{"formula": "Er5Si3 on N-terminated diamond(001)", "xc": "ML-r²SCAN with HSE06 band edges", "remark": "this method failed a lab check; 4f levels left out", "electron barrier height [eV]": 3.48}
{"formula": "YRh2–Ge(100) interface", "xc": "ML-r²SCAN with HSE06 band edges", "remark": "this method failed a lab check", "electron barrier height [eV]": 0.37}
{"formula": "LaZn4–6H-SiC(0001) interface", "xc": "ML-r²SCAN with HSE06 band edges", "remark": "this method failed a lab check", "electron barrier height [eV]": 0.93}
{"formula": "PtSn4–diamond(110) interface", "xc": "ML-r²SCAN with HSE06 band edges", "remark": "this method failed a lab check", "electron barrier height [eV]": 4.19}
{"formula": "MgIr2–AlSb(110) interface", "xc": "ML-r²SCAN with HSE06 band edges", "remark": "this method failed a lab check", "electron barrier height [eV]": 0.87}
{"formula": "TaSn2–AlN(000-1) interface", "xc": "ML-r²SCAN with HSE06 band edges", "remark": "this method failed a lab check", "electron barrier height [eV]": 2.92}
{"formula": "AuGa–CdZnTe2(110) interface", "xc": "ML-r²SCAN with HSE06 band edges", "remark": "this method failed a lab check", "electron barrier height [eV]": 0.67}
{"formula": "Ta3Au–GaN(10-10) interface", "xc": "ML-r²SCAN with HSE06 band edges", "remark": "this method failed a lab check", "electron barrier height [eV]": 0.73}
{"formula": "VAu2–α-Ga2O3(0001) interface", "xc": "ML-r²SCAN with HSE06 band edges", "remark": "this method failed a lab check", "electron barrier height [eV]": 0.94}
{"formula": "YC2–GaAs(100) interface", "xc": "ML-r²SCAN with HSE06 band edges", "remark": "this method failed a lab check", "electron barrier height [eV]": 0.41}
{"formula": "NbIr on H-terminated diamond(001)", "xc": "ML-r²SCAN with HSE06 band edges", "remark": "this method failed a lab check", "electron barrier height [eV]": 4.47}
{"formula": "Ta3Sn–Si(110) interface, with Li segregated at the interface", "xc": "ML-r²SCAN with HSE06 band edges", "remark": "this method failed a lab check", "electron barrier height [eV]": 0.33}
{"formula": "Ta2Ni–O-terminated diamond(111) interface", "xc": "ML-r²SCAN with HSE06 band edges", "remark": "this method failed a lab check", "electron barrier height [eV]": 3.21}
{"formula": "Nb4N5–β-Ga2O3(100) interface", "xc": "ML-r²SCAN with HSE06 band edges", "remark": "this method failed a lab check", "electron barrier height [eV]": 0.30}
{"formula": "NbCrN on β-Ga2O3(001)", "xc": "ML-r²SCAN with HSE06 band edges", "remark": "this method failed a lab check", "electron barrier height [eV]": 0.18}
{"formula": "NbPd3–3C-SiC(110) interface", "xc": "ML-r²SCAN with HSE06 band edges", "remark": "this method failed a lab check", "electron barrier height [eV]": 0.65}
{"formula": "La2Sn5 on GaP(001)", "xc": "ML-r²SCAN with HSE06 band edges", "remark": "this method failed a lab check", "electron barrier height [eV]": 1.05}
{"formula": "ZrCr2 on diamond(111)", "xc": "ML-r²SCAN with HSE06 band edges", "remark": "this method failed a lab check", "electron barrier height [eV]": 3.84}
{"formula": "Nb5Si3 on GaN(10-10)", "xc": "ML-r²SCAN with HSE06 band edges", "remark": "this method failed a lab check", "electron barrier height [eV]": 0.90}
{"formula": "Pd–Si(111) interface, with Te segregated at the interface", "xc": "ML-r²SCAN with HSE06 band edges", "remark": "this method failed a lab check", "electron barrier height [eV]": 0.42}
{"formula": "Ta3Sn–Ge(110) interface", "xc": "ML-r²SCAN with HSE06 band edges", "remark": "this method failed a lab check", "electron barrier height [eV]": 0.54}
{"formula": "Zr2Pd–O-terminated diamond(100) interface", "xc": "ML-r²SCAN with HSE06 band edges", "remark": "this method failed a lab check", "electron barrier height [eV]": 3.11}
{"formula": "Sc3Si5–6H-SiC(0001) interface", "xc": "ML-r²SCAN with HSE06 band edges", "remark": "this method failed a lab check", "electron barrier height [eV]": 0.92}
{"formula": "LaCu2 on ZnO(000-1)", "xc": "ML-r²SCAN with HSE06 band edges", "remark": "this method failed a lab check", "electron barrier height [eV]": -0.09}